Surrogate-model predictions for known or invented materials (not simulated directly):

amorphous As78Zr22 oxynitride with 29% N
functional: ML-r²SCAN
remark: a learned potential made the glass
static dielectric constant: 13.6

amorphous Al0.82Hf0.1Si0.08O1.176N0.276
functional: ML-r²SCAN
remark: a learned potential made the glass
static dielectric constant: 9.8

amorphous Si43Te57
functional: ML-r²SCAN
remark: a learned potential made the glass
static dielectric constant: 11.0

amorphous Zr41Si40P19 oxide
functional: ML-r²SCAN
remark: a learned potential made the glass
static dielectric constant: 8.7

amorphous Zn53Ge31Hf16 oxide
functional: ML-r²SCAN
remark: a learned potential made the glass
static dielectric constant: 12.6

amorphous Sb12Ge6Se82
functional: ML-r²SCAN
remark: a learned potential made the glass
static dielectric constant: 12.2

amorphous Sn58In29Hf13 oxide
functional: ML-r²SCAN
remark: a learned potential made the glass
static dielectric constant: 15.7

amorphous (TeO2)0.57(PbO)0.35(TiO2)0.08
functional: ML-r²SCAN
remark: a learned potential made the glass
static dielectric constant: 22.1

amorphous (Ta2O5)0.527(ZrO2)0.244(SiO2)0.229
functional: ML-r²SCAN
remark: a learned potential made the glass
static dielectric constant: 15.8

amorphous (ZnO)0.63(GeO2)0.22(TiO2)0.15
functional: ML-r²SCAN
remark: a learned potential made the glass
static dielectric constant: 13.5

amorphous Zr94B6 oxide
functional: ML-r²SCAN
remark: a learned potential made the glass
static dielectric constant: 23.3

amorphous Mg0.91Ta0.09O0.215N0.613
functional: ML-r²SCAN
remark: a learned potential made the glass
static dielectric constant: 12.9

amorphous Sb59Te4Se37
functional: ML-r²SCAN
remark: a learned potential made the glass
static dielectric constant: 39.3

amorphous Ta28Ge15As31Se26
functional: ML-r²SCAN
remark: a learned potential made the glass
static dielectric constant: 17.8

amorphous (Al2O3)0.7(Na2O)0.3
functional: ML-r²SCAN
remark: a learned potential made the glass
static dielectric constant: 7.6

amorphous (SnO2)0.667(Ga2O3)0.247(In2O3)0.087
functional: ML-r²SCAN
remark: a learned potential made the glass
static dielectric constant: 13.9